Approximate values from a learned model for materials that may not exist (not first-principles results):

Calculations on K$_2$Al$_4$GeSiAs$_2$(11$\bar{2}$0) surface (space group P3m1, no. 156) with ML-r²SCAN+rVV10 yield a surface formation energy of 0.76 J m⁻². With ML-r2SCAN, we obtain for Mg$_2$TaN$_3$(01$\bar{1}$2) surface (space group R3c, no. 161) a surface formation energy of 1.57 J m⁻².